# Estimates from a network trained on simulations for real and hypothetical materials

Calculations on Fm-3m HfN(100) on R-3c Al2O3(01-12), fit 2 with ML-r2SCAN+rVV10 (remark: this method failed a lab check) yield a work per unit area to separate the interface into two free surfaces of 1.59 J m⁻².